Machine-learning estimates, not calculations

Within ML-estimated r2SCAN+rVV10, Pm3̄m NdCd(100) deposited on Fm3̄m PbTe(110) (remark: this method failed a lab check: work of separation) is found to have a work of separation (WoS) of 1.78 J/m².

P6̄m2 TaN(101̄1) deposited on Pm3̄m LaPb₃(110) was studied in ML-estimated r2SCAN+rVV10, where its work of separation (WoS) equals 2.28 J/m².

P6₃/mmc Mg(101̄0) deposited on I4/mmm Ba₄As₂O(001) was studied in ML-estimated r2SCAN+rVV10 (remark: this method failed a lab check: work of separation), where its work of separation (WoS) equals 0.96 J/m².

I4/mmm MoSi₂(001) deposited on C2/m Nb₆C₅(021) was studied in ML-estimated r2SCAN+rVV10, where its work of separation (WoS) equals 2.98 J/m².

Within ML-estimated r2SCAN+rVV10, Pm-3m ZrIr3(111) on Pm-3m SrTiO3(110) (remark: this method failed a lab check: work of separation) is found to have a work of separation (WoS) of 1.58 J/m².

F-43m BeS(111)A on P63/mmc WSe2(0001) was studied in ML-estimated r2SCAN+rVV10, where its work of separation (WoS) equals 0.45 J/m².

Within ML-estimated r2SCAN+rVV10, P6̄m2 MoP(101̄0) deposited on Imm2 SrSi₆N₈(100) (remark: this method failed a lab check: work of separation) is found to have a work of separation (WoS) of 1.39 J/m².

Within ML-estimated r2SCAN+rVV10, I4/mcm Ta₂Ni(110) deposited on Pm3̄m LiTl(110) is found to have a work of separation (WoS) of 2.48 J/m².

I4/mcm TiSb₂(110) deposited on P4/mmm TiAl(001) was studied in ML-estimated r2SCAN+rVV10, where its work of separation (WoS) equals 3.02 J/m².

Fd-3m PrMg2(110) on Pmc21 ScAlN2(110) [wurtzite (10-10)] was studied in ML-estimated r2SCAN+rVV10 (remark: this method failed a lab check: work of separation), where its work of separation (WoS) equals 2.02 J/m².

Within ML-estimated r2SCAN+rVV10, Fm3̄m TaC(100) deposited on F4̄3m YPtSb(110) (remark: this method failed a lab check: work of separation) is found to have a work of separation (WoS) of 1.59 J/m².

Within ML-estimated r2SCAN+rVV10, P6₃/mmc Re(0001) deposited on I4̄2m Cu₂CdSnTe₄(101) (remark: this method failed a lab check: work of separation) is found to have a work of separation (WoS) of 2.21 J/m².